crystal; symmetry; system; method; work function [eV]
Li-Sc-Ba-Ga compound LiScBa4Ga2; #166; (02-21) facet; ML-r2SCAN meta-GGA; 2.32
Pd2LaB2C(001) surface; #139; -; ML-r2SCAN meta-GGA; 3.42
Mn2Sn; Pnma; (102) surface; ML-r2SCAN meta-GGA; 4.20
Ti3AuN (titanium gold nitride); #63; (010) facet; ML-r2SCAN meta-GGA; 4.46